Surrogate-model predictions

* polar orthorhombic HfO2 (Pca21, no. 29), complex formed by substitutional N on the O site and an O-site vacancy: ML-estimated DFT-HSE06 binding energy (positive if they attract) (Fermi level at the host's own trapped hole's level) -1.16 eV
* 4H-CSi, complex formed by substitutional Ga on the Si site and N at an interstitial site: ML-estimated DFT-HSE06 binding energy (positive if they attract) (Ga_Si(-1) + N_i(0) → Ga_Si–N_i(-1)) 0.07 eV
* corundum (Al2O3), complex formed by substitutional Be on the Al site and Mn at an interstitial site: ML-DFT-HSE06 binding energy (positive if they attract) (Be_Al(-1) + Mn_i(+1) → Be_Al–Mn_i(0)) 1.23 eV